Values estimated by a neural network.

With ML-r2SCAN, we obtain for PdPbBi (I4mm) an absorption of a small sphere in water (400 to 700 nm) of 13.2 μm²/μm³.
Calculations on Nb2Mo8Mn (C2/m) with ML-r2SCAN yield an absorption of a small sphere in water (400 to 700 nm) of 9.6 μm²/μm³.
With ML-r2SCAN, we obtain for La2FeN4 (Ibam) an absorption of a small sphere in water (400 to 700 nm) of 14.8 μm²/μm³.
With ML-r2SCAN, we obtain for Y4Rh2Au (R-3m) an absorption of a small sphere in water (400 to 700 nm) of 22.9 μm²/μm³.
With ML-r2SCAN, we obtain for Nb6WV (Amm2) an absorption of a small sphere in water (400 to 700 nm) of 12.5 μm²/μm³.
Calculations on IrSr4 (P2/c) with ML-r2SCAN yield an absorption of a small sphere in water (400 to 700 nm) of 40.7 μm²/μm³.
Calculations on AgZn5Cd2 (Pbam) with ML-r2SCAN yield an absorption of a small sphere in water (400 to 700 nm) of 7.35 μm²/μm³.
With ML-r2SCAN, we obtain for Gd3In11 (Immm) an absorption of a small sphere in water (400 to 700 nm) of 11.0 μm²/μm³.
With ML-r2SCAN, we obtain for Ti3Au2Zn3 (P-62m) an absorption of a small sphere in water (400 to 700 nm) of 17.3 μm²/μm³.
With ML-r2SCAN, we obtain for Pd5ZnSi (P4/mmm) an absorption of a small sphere in water (400 to 700 nm) of 17.0 μm²/μm³.
With ML-r2SCAN+rVV10, we obtain for Y4As3Se (Cmmm) an absorption of a small sphere in water (400 to 700 nm) of 9.6 μm²/μm³.
With ML-r2SCAN, we obtain for Cu6AgTl5 (Immm) an absorption of a small sphere in water (400 to 700 nm) of 15.0 μm²/μm³.
With ML-r2SCAN, we obtain for SmRu3B2 (P1) an absorption of a small sphere in water (400 to 700 nm) of 13.7 μm²/μm³.
With ML-r2SCAN, we obtain for Ba6Ru2Bi (C2/m) an absorption of a small sphere in water (400 to 700 nm) of 17.1 μm²/μm³.
Calculations on AlGa4Rh3Au2 (Fmm2) with ML-r2SCAN yield an absorption of a small sphere in water (400 to 700 nm) of 15.7 μm²/μm³.
With ML-r2SCAN, we obtain for La2AgPt3 (Fmmm) an absorption of a small sphere in water (400 to 700 nm) of 12.5 μm²/μm³.
With ML-r2SCAN, we obtain for Ca2NiBe4Ge2 (P-62m) an absorption of a small sphere in water (400 to 700 nm) of 18.0 μm²/μm³.
With ML-r2SCAN, we obtain for Sc3Zn4Al (P4/mmm) an absorption of a small sphere in water (400 to 700 nm) of 16.0 μm²/μm³.
Calculations on Sc6FeCuMo8 (Amm2) with ML-r2SCAN yield an absorption of a small sphere in water (400 to 700 nm) of 12.6 μm²/μm³.
With ML-r2SCAN, we obtain for Zr3Sc3Al2Au14 (P4/mmm) an absorption of a small sphere in water (400 to 700 nm) of 16.8 μm²/μm³.
Calculations on RhZn13 (C2/m) with ML-r2SCAN yield an absorption of a small sphere in water (400 to 700 nm) of 8.81 μm²/μm³.
With ML-r2SCAN, we obtain for YAu2Si (Pnma) an absorption of a small sphere in water (400 to 700 nm) of 13.2 μm²/μm³.
Calculations on B3Ir4Pd24Rh8 (I-42m) with ML-r2SCAN yield an absorption of a small sphere in water (400 to 700 nm) of 12.4 μm²/μm³.
Calculations on Mg2RhIr6 (Amm2) with ML-r2SCAN yield an absorption of a small sphere in water (400 to 700 nm) of 9.8 μm²/μm³.